| crystal | functional | predicted second layer's gap [eV] |
|---|---|---|
| junction between Ge and In$_{0.4375}$Al$_{0.5}$Ga$_{0.0625}$As$_{0.6875}$P$_{0.3125}$, pseudomorphic on GaAs(110) | ML-HSE06 + SOC | 1.67 |
| junction between GaP and Al$_{x}$Ga$_{1-x}$P (x = 0.9375), pseudomorphic on AlAs$_{0.9375}$P$_{0.0625}$(001) | ML-HSE06 + SOC | 1.86 |
| junction between In$_{0.5625}$Al$_{0.4375}$As$_{0.875}$Sb$_{0.125}$ and InP, pseudomorphic on GaAs(110) | ML-HSE06 + SOC | 1.39 |
| junction between GaSb and In$_{0.25}$Al$_{0.25}$Ga$_{0.5}$As$_{0.25}$Sb$_{0.75}$, pseudomorphic on In$_{0.25}$Al$_{0.75}$As(001) | ML-HSE06 + SOC | 0.73 |
| junction between MgTe and Hg$_{x}$Mg$_{1-x}$Te (x = 0.5625), pseudomorphic on CdTe(001) | ML-HSE06 + SOC | 0.97 |
| junction between Ge and Zn$_{x}$Cd$_{1-x}$S (x = 0.625), pseudomorphic on Si(110) | ML-HSE06 + SOC | 2.41 |
| AlAs/Al0.6875Ga0.3125Sb on InP(110) | ML-HSE06 + SOC | 0.85 |
| Al0.1875Ga0.8125As0.75P0.25/In0.8125Al0.1875As on GaAs(110) | ML-HSE06 + SOC | 0.76 |
| junction between InAs and In$_{0.1875}$Al$_{0.8125}$As$_{0.4375}$Sb$_{0.5625}$, pseudomorphic on InP(110) | ML-HSE06 + SOC | 1.26 |
| junction between Zn$_{x}$Cd$_{1-x}$Se (x = 0.4375) and Cd$_{0.125}$Mg$_{0.875}$S$_{0.625}$Se$_{0.375}$, pseudomorphic on Zn$_{0.4375}$Cd$_{0.5625}$Se(001) | ML-HSE06 + SOC | 3.51 |
| junction between Al$_{x}$Ga$_{1-x}$As (x = 0.625) and GaAs$_{1-x}$P$_{x}$ (x = 0.8125), pseudomorphic on GaAs(001) | ML-HSE06 + SOC | 1.62 |
| junction between InP and In$_{0.1875}$Al$_{0.8125}$As$_{0.5625}$Sb$_{0.4375}$, pseudomorphic on InP(001) | ML-HSE06 + SOC | 1.53 |
| junction between Ge and Al$_{0.625}$Ga$_{0.375}$As$_{0.6875}$P$_{0.3125}$, pseudomorphic on Si$_{0.59375}$Ge$_{0.40625}$(001) | ML-HSE06 + SOC | 1.79 |
| junction between Si$_{1-x}$Ge$_{x}$ (x = 0.15625) and Ge, pseudomorphic on Si$_{0.25}$Ge$_{0.75}$(001) | ML-HSE06 + SOC | 0.72 |
| junction between GaP and Al$_{x}$Ga$_{1-x}$P (x = 0.125), pseudomorphic on GaAs$_{0.1875}$P$_{0.8125}$(001) | ML-HSE06 + SOC | 2.16 |
| junction between GaAs$_{1-x}$Sb$_{x}$ (x = 0.8125) and In$_{x}$Al$_{1-x}$Sb (x = 0.1875), pseudomorphic on InP(110) | ML-HSE06 + SOC | 0.80 |